{"compound": "orthorhombic Y9AlIn2Au3", "space_group": "Cmcm, #63", "method": "ML-r2SCAN meta-GGA", "Debye-averaged speed of sound [km/s]": 2.31}
{"compound": "cubic AgCa4S4Cl", "space_group": "I-43m, #217", "method": "ML-r2SCAN+rVV10", "Debye-averaged speed of sound [km/s]": 3.28}
{"compound": "orthorhombic Sn3Au3Pt2", "space_group": "Pmmm, #47", "method": "ML-r2SCAN meta-GGA", "Debye-averaged speed of sound [km/s]": 1.38}
{"compound": "triclinic Zn2Ti3Sb(AsO4)6", "space_group": "P1, #1", "method": "ML-r2SCAN+U", "Debye-averaged speed of sound [km/s]": 3.14}
{"compound": "tetragonal BiRu2O5", "space_group": "P4/mmm, #123", "method": "ML-r2SCAN meta-GGA", "Debye-averaged speed of sound [km/s]": 3.48}
{"compound": "rhombohedral HfZrZn17", "space_group": "R3m, #160", "method": "ML-r2SCAN meta-GGA", "Debye-averaged speed of sound [km/s]": 3.16}
{"compound": "monoclinic Sr2O(SO4)", "space_group": "C2/m, #12", "method": "ML-r2SCAN meta-GGA", "Debye-averaged speed of sound [km/s]": 2.49}
{"compound": "monoclinic LaFePdGe2", "space_group": "P2/m, #10", "method": "ML-r2SCAN meta-GGA", "Debye-averaged speed of sound [km/s]": 2.69}